Output of a DFT surrogate for possibly hypothetical materials (not simulated directly).

1. amorphous Ga0.15Si0.17Se0.16S0.52: ML-r²SCAN+D3 (remark: a learned potential made the glass) estimated electronic band gap ignoring tail states 2.2 eV
2. amorphous SiTaOxNy (Si:Ta = 57:43, O:N = 64:36): ML-hybrid DFT (HSE06) (remark: a learned potential made the glass) estimated E_gap (incl. tail states) 3.3 eV
3. amorphous Ga0.12Si0.1Te0.23S0.55: ML-r²SCAN+D3 (remark: a learned potential made the glass) estimated electronic band gap ignoring tail states 1.3 eV
4. amorphous Al21Ga5S74: ML-hybrid DFT (HSE06) (remark: a learned potential made the glass) estimated electronic band gap ignoring tail states 2.8 eV
5. amorphous Ge30As23S47: ML-r²SCAN+D3 (remark: a learned potential made the glass) estimated electronic band gap ignoring tail states 1.7 eV
6. amorphous Mg19Se51Te30: ML-hybrid DFT (HSE06) (remark: a learned potential made the glass) estimated electronic band gap ignoring tail states 1.7 eV
7. amorphous As24Sb21Ga8Se47: ML-hybrid DFT (HSE06) (remark: a learned potential made the glass) estimated electronic band gap ignoring tail states 1.8 eV
8. amorphous Mg0.38Ta0.25Al0.22Si0.15O1.635: ML-DFT (r2SCAN) (remark: a learned potential made the glass) estimated E_gap (incl. tail states) 4.0 eV
9. amorphous Si91La9 oxide: ML-hybrid DFT (HSE06) (remark: a learned potential made the glass) estimated E_gap (incl. tail states) 6.1 eV
10. amorphous SiMgOxNy (Si:Mg = 95:5, O:N = 65:35): ML-DFT (r2SCAN) (remark: a learned potential made the glass) estimated E_gap (incl. tail states) 3.6 eV
11. amorphous SiGaMgOxNy (Si:Ga:Mg = 84:9:7, O:N = 67:33): ML-DFT (r2SCAN) (remark: a learned potential made the glass) estimated E_gap (incl. tail states) 3.4 eV
12. amorphous Si91Al9 oxynitride with 31% N: ML-DFT (r2SCAN) (remark: a learned potential made the glass) estimated E_gap (incl. tail states) 3.9 eV
13. amorphous Ge0.08Si0.12Se0.63S0.17: ML-hybrid DFT (HSE06) (remark: a learned potential made the glass) estimated electronic band gap ignoring tail states 2.6 eV
14. amorphous Sb50Y30Ta20 oxide: ML-hybrid DFT (HSE06) (remark: a learned potential made the glass) estimated E_gap (incl. tail states) 4.2 eV
15. amorphous Ta54Si40Al6 oxide: ML-DFT (r2SCAN) (remark: a learned potential made the glass) estimated E_gap (incl. tail states) 3.8 eV
16. amorphous Ge0.15Si0.16Se0.69: ML-r²SCAN+D3 (remark: a learned potential made the glass) estimated electronic band gap ignoring tail states 1.9 eV